Properties predicted by machine learning for possibly hypothetical materials (not simulated directly)

amorphous Nb63Ti17Te15N5 oxide | ML-r²SCAN with HSE06's shift (remark: a learned potential made the glass; this method failed a lab check) | estimated Tauc gap: 3.90 eV
silicon sodium aluminum oxide glass (Si₀.₄₆Na₀.₃₅Al₀.₁₉O₁.₃₈) | ML-r²SCAN with HSE06's shift (remark: a learned potential made the glass; this method failed a lab check) | estimated Tauc gap: 5.81 eV
amorphous Sb37S54Se9 | ML-r²SCAN with HSE06's shift (remark: a learned potential made the glass; this method failed a lab check) | estimated Tauc gap: 1.73 eV
amorphous Sn72Zn16Al12 oxide | ML-r²SCAN with HSE06's shift (remark: a learned potential made the glass; this method failed a lab check) | estimated Tauc gap: 2.36 eV
calcium silicon oxide glass (Ca₀.₅₄Si₀.₄₆O₁.₄₆) | ML-r²SCAN with HSE06's shift (remark: a learned potential made the glass; this method failed a lab check) | estimated Tauc gap: 6.12 eV
zinc titanium oxide glass (Zn₀.₆₈Ti₀.₃₂O₁.₃₂) | ML-r²SCAN with HSE06's shift (remark: a learned potential made the glass; this method failed a lab check) | estimated Tauc gap: 3.84 eV
amorphous Co89P11 oxide | ML-r²SCAN with HSE06's shift (remark: a learned potential made the glass; this method failed a lab check) | estimated Tauc gap: 3.76 eV
boron hafnium lutetium oxide glass (B₀.₄Hf₀.₃₆Lu₀.₂₄O₁.₆₈) | ML-r²SCAN with HSE06's shift (remark: a learned potential made the glass; this method failed a lab check) | estimated Tauc gap: 5.90 eV
sodium strontium gallium hafnium oxide glass (Na₀.₇₁Sr₀.₁₆Ga₀.₀₇Hf₀.₀₆O₀.₇₄) | ML-r²SCAN with HSE06's shift (remark: a learned potential made the glass; this method failed a lab check) | estimated Tauc gap: 3.37 eV
Se-Te-Al glass (47 at.% Te and 5 at.% Al, balance Se) | ML-r²SCAN with HSE06's shift (remark: a learned potential made the glass; this method failed a lab check) | estimated Tauc gap: 0.71 eV
B₁₇.₇Si₁₂.₆Zr₉.₁O₄₁.₈N₁₈.₈ glass | ML-r²SCAN with HSE06's shift (remark: a learned potential made the glass; this method failed a lab check) | estimated Tauc gap: 4.15 eV
aluminum phosphorus oxide glass (Al₀.₇₃P₀.₂₇O₁.₇₇) | ML-r²SCAN with HSE06's shift (remark: a learned potential made the glass; this method failed a lab check) | estimated Tauc gap: 6.40 eV
Si₂₆.₂B₁₁.₂O₄₈.₇N₁₃.₇ glass | ML-r²SCAN with HSE06's shift (remark: a learned potential made the glass; this method failed a lab check) | estimated Tauc gap: 5.71 eV
Te-Se-Si glass (20 at.% Se and 8 at.% Si, balance Te) | ML-r²SCAN with HSE06's shift (remark: a learned potential made the glass; this method failed a lab check) | estimated Tauc gap: 0.66 eV
Al-Sr-Si-O glass (cation ratio Al:Sr:Si = 77:12:11) | ML-r²SCAN with HSE06's shift (remark: a learned potential made the glass; this method failed a lab check) | estimated Tauc gap: 5.66 eV
Zr-S-Se glass (30 at.% S and 24 at.% Se, balance Zr) | ML-r²SCAN with HSE06's shift (remark: a learned potential made the glass; this method failed a lab check) | estimated Tauc gap: 2.58 eV
amorphous Hf42Zn38Co20 oxide | ML-r²SCAN with HSE06's shift (remark: a learned potential made the glass; this method failed a lab check) | estimated Tauc gap: 4.15 eV
tin aluminum indium germanium oxide glass (Sn₀.₄₂Al₀.₃₉In₀.₁₁Ge₀.₀₈O₁.₇₅) | ML-r²SCAN with HSE06's shift (remark: a learned potential made the glass; this method failed a lab check) | estimated Tauc gap: 3.01 eV
a-(La$_2$O$_3$)$_{0.422}$(SiO$_2$)$_{0.296}$(HfO$_2$)$_{0.222}$(Al$_2$O$_3$)$_{0.059}$ | ML-r²SCAN with HSE06's shift (remark: a learned potential made the glass; this method failed a lab check) | estimated Tauc gap: 5.66 eV
Sb-Se-Ge glass (37 at.% Se and 17 at.% Ge, balance Sb) | ML-r²SCAN with HSE06's shift (remark: a learned potential made the glass; this method failed a lab check) | estimated Tauc gap: 0.49 eV
amorphous Si72Ba22C6 oxynitride with 63% N | ML-r²SCAN with HSE06's shift (remark: a learned potential made the glass; this method failed a lab check) | estimated Tauc gap: 4.35 eV
amorphous Lu62Pb38 oxide | ML-r²SCAN with HSE06's shift (remark: a learned potential made the glass; this method failed a lab check) | estimated Tauc gap: 3.02 eV
amorphous Al66La17Si17 oxide | ML-r²SCAN with HSE06's shift (remark: a learned potential made the glass; this method failed a lab check) | estimated Tauc gap: 6.42 eV
Sn-Al-In-Zn-O glass (cation ratio Sn:Al:In:Zn = 81:7:7:5) | ML-r²SCAN with HSE06's shift (remark: a learned potential made the glass; this method failed a lab check) | estimated Tauc gap: 2.26 eV
amorphous Si oxynitride with 6% N | ML-r²SCAN with HSE06's shift (remark: a learned potential made the glass; this method failed a lab check) | estimated Tauc gap: 7.06 eV
Sc-Ti-O glass (cation ratio Sc:Ti = 95:5) | ML-r²SCAN with HSE06's shift (remark: a learned potential made the glass; this method failed a lab check) | estimated Tauc gap: 4.87 eV
amorphous Nb48La39Ti13 oxide | ML-r²SCAN with HSE06's shift (remark: a learned potential made the glass; this method failed a lab check) | estimated Tauc gap: 4.48 eV
amorphous Al88Nb9La3 oxide | ML-r²SCAN with HSE06's shift (remark: a learned potential made the glass; this method failed a lab check) | estimated Tauc gap: 4.62 eV
Si-Se-Te-Hf glass (34 at.% Se, 16 at.% Te and 10 at.% Hf, balance Si) | ML-r²SCAN with HSE06's shift (remark: a learned potential made the glass; this method failed a lab check) | estimated Tauc gap: 1.61 eV
silicon zirconium hafnium aluminum oxide glass (Si₀.₄₅Zr₀.₂₄Hf₀.₂Al₀.₁₁O₁.₉₄₅) | ML-r²SCAN with HSE06's shift (remark: a learned potential made the glass; this method failed a lab check) | estimated Tauc gap: 5.69 eV
zirconium tellurium gallium oxide glass (Zr₀.₆₄Te₀.₂₅Ga₀.₁₁O₁.₉₄₅) | ML-r²SCAN with HSE06's shift (remark: a learned potential made the glass; this method failed a lab check) | estimated Tauc gap: 4.18 eV
zinc aluminum boron oxide glass (Zn₀.₆₅Al₀.₂₅B₀.₁O₁.₁₇₅) | ML-r²SCAN with HSE06's shift (remark: a learned potential made the glass; this method failed a lab check) | estimated Tauc gap: 3.12 eV